Surrogate-model predictions

surrogate r2SCAN gives K migration by the vacancy mechanism in Al2O3 (space group R-3c) (corundum, on Al's site, paired with a vacancy of Al, charge -5) a migration barrier of 2.62 eV.

surrogate HSE06 gives a defect pair of a substitutional Te impurity at the O site and a substitutional Al impurity at the Si site (Te_O–Al_Si) in α-quartz O₂Si (space group P3₂21) (remark: shallow levels aren't counted) a (3+/+) level's depth below the conduction band minimum of 6.74 eV.

ML-HSE06 predicts that a defect pair of a substitutional Y impurity at the Ga site and a substitutional P impurity at the N site (Y_Ga–P_N) in GaN has a binding energy of the complex (P_N⁺ + Y_Ga⁰ + 3 h⁺ ⇌ (P_N–Y_Ga)⁴⁺, positive means attraction) of 0.2 eV.

ML-HSE06 predicts that a defect pair of a substitutional Re impurity at the Hf site and a substitutional Na impurity at the Hf site (Re_Hf–Na_Hf) in ferroelectric orthorhombic HfO₂ (remark: shallow levels aren't counted) has a (5−/6−) level relative to the valence band maximum of 5.64 eV.

ML-predicted HSE06 gives a defect pair of a substitutional Zn impurity and a substitutional In impurity (Zn_Ge–In_Ge) in Ge (remark: shallow levels aren't counted) a (2−/3−) level relative to the valence band maximum of 0.61 eV.

ML-HSE06 predicts that a defect pair of a substitutional P impurity at the As site and a substitutional N impurity at the As site (P_As–N_As) in AsGa has a binding energy of the complex (N_As⁰ + P_As⁰ ⇌ (N_As–P_As)⁰, positive means attraction) of -0.02 eV.

estimated HSE06 predicts that a defect pair of interstitial Mn and a substitutional As impurity at the C site (Mnᵢ–As_C) in β-CSi has a binding energy of the complex (neutral defects, positive means attraction) of 0.08 eV.

ML-predicted HSE06 predicts that a defect pair of interstitial F and a substitutional Sc impurity at the Be site (Fᵢ–Sc_Be) in α-BeO has a binding energy of the complex (Sc_Be⁻ + Fᵢ³⁻ ⇌ (Sc_Be–Fᵢ)⁴⁻, positive means attraction) of 1.36 eV.

ML-HSE06 predicts that a defect pair of a native O interstitial and a substitutional F impurity at the N site (Oᵢ–F_N) in sinoite (N₂OSi₂) has a binding energy of the complex (F_N⁰ + Oᵢ²⁻ ⇌ (F_N–Oᵢ)²⁻, positive means attraction) of 1.8 eV.

ML-predicted HSE06 gives Lu hopping between interstitial positions in AlN (+3 charge state) a migration barrier of 1.58 eV.

ML-estimated HSE06 predicts that a defect pair of interstitial vanadium and a substitutional P impurity at the Ga site in β-Ga₂O₃ has a binding energy of the complex (P_Ga⁰ + vanadiumᵢ⁺ ⇌ (P_Ga–vanadiumᵢ)⁺, positive means attraction) of 1.05 eV.

estimated HSE06 gives a defect pair of a Zr-on-Hf antisite defect and a substitutional K impurity at the Zr site (Zr_Hf–K_Zr) in HfO₄Zr (space group Pc) (an ordered alloy) a binding energy of the complex (K_Zr²⁺ + Zr_Hf⁰ ⇌ (K_Zr–Zr_Hf)²⁺, positive means attraction) of 0.19 eV.

ML-HSE06 predicts that a defect pair of interstitial Be and a substitutional Be impurity at the In site (Beᵢ–Be_In) in cubic In₂O₃ has a binding energy of the complex (Be_In⁻ + Beᵢ²⁺ ⇌ (Be_In–Beᵢ)⁺, positive means attraction) of 1.78 eV.

surrogate HSE06 predicts that Se-vacancy-assisted migration of Se-site S in SeZn (+2 charge state) has a migration barrier of 1.57 eV.

estimated HSE06 predicts that a defect pair of a substitutional Zn impurity and a substitutional Ag impurity (Zn_Si–Ag_Si) in Si has a binding energy of the complex (neutral defects, positive means attraction) of 1.8 eV.

ML-HSE06 predicts that a defect pair of interstitial N and a substitutional Lu impurity at the Cu site (Nᵢ–Lu_Cu) in Cu₂O (space group Pn-3m) has a binding energy of the complex (Lu_Cu²⁺ + Nᵢ⁻ ⇌ (Lu_Cu–Nᵢ)⁺, positive means attraction) of 1.92 eV.